ML-r2SCAN+U predicts that Cs5Nb12O32 (P2/m) has a universal anisotropy of 2.4.
ML-r2SCAN predicts that the Ru-Co-Cu compound RuCoCu (No. 12) has a universal anisotropy of 1.1.
ML-r2SCAN predicts that the Sc-Ta-Pt compound Sc2TaPt9 (No. 123) has a universal anisotropy of 0.27.
ML-r2SCAN gives strontium platinum phosphide (Sr3Pt4P2) (No. 12) a universal anisotropy of 0.5.